Estimates for ideal, clean interfaces

| crystal | theory | remark | work of separation [J/m²] |
|---|---|---|---|
| orthorhombic CsS (011)/orthorhombic TlI (010) interface | ML-predicted r2SCAN+rVV10 | - | 0.24 |
| Pm-3n V3Sn(100) on I4/mcm Co2B(110) | ML-predicted r2SCAN+rVV10 | - | 4.96 |
| fcc Au (110)/triclinic Ca<sub>2</sub>V<sub>2</sub>O<sub>7</sub> (001) interface | ML-predicted r2SCAN+rVV10 | this method failed a lab check: work of separation | 0.72 |
| cubic YMg (110)/rock-salt HoS (100) interface | ML-predicted r2SCAN+rVV10 | - | 1.34 |
| cubic VN (100)/cubic AuZn (111) interface | ML-predicted r2SCAN+rVV10 | - | 1.35 |
| cubic La (100)/rhombohedral Al<sub>2</sub>O<sub>3</sub> (11-23) interface | ML-predicted r2SCAN+rVV10 | this method failed a lab check: work of separation | 2.15 |
| PbWO<sub>4</sub> (001) (scheelite structure)–Mo (110) interface | ML-predicted r2SCAN+rVV10 | this method failed a lab check: a work of adhesion's change between two substrates | 1.43 |
| pyrite-type PdAs<sub>2</sub> (100)/tetragonal CuAu (101) interface | ML-predicted r2SCAN+rVV10 | - | 1.83 |
| Fm-3m MnO(100) on Fm-3m NaCl(100) | ML-predicted r2SCAN+rVV10 | - | 0.4 |
| cubic Mo<sub>3</sub>Ga (110)/tetragonal Mo<sub>5</sub>Si<sub>3</sub> (110) interface | ML-predicted r2SCAN+rVV10 | - | 5.14 |
| cubic antiperovskite Ca<sub>3</sub>PN (100)/tetragonal LaOCl (001) interface | ML-predicted r2SCAN+rVV10 | - | 0.44 |
| hexagonal LaZn<sub>5</sub> (11-21)/orthorhombic Fe<sub>3</sub>C (010) interface | ML-predicted r2SCAN+rVV10 | - | 3.27 |
| LuPd(100) (Pm-3m) on a Tl2PtCl6(110) (Fm-3m) substrate | ML-predicted r2SCAN+rVV10 | this method failed a lab check: work of separation | 2.49 |
| cubic ScNiBi (110)/rhombohedral LaAlO<sub>3</sub> (11-20) interface | ML-predicted r2SCAN+rVV10 | - | 1.14 |
| orthorhombic Hf<sub>3</sub>AlN (021)/tetragonal Ta<sub>4</sub>N<sub>5</sub> (001) interface | ML-predicted r2SCAN+rVV10 | - | 3.32 |
| tetragonal Zr<sub>3</sub>Si (100)/hexagonal Ti<sub>2</sub>AlC (0001) interface | ML-predicted r2SCAN+rVV10 | - | 3.49 |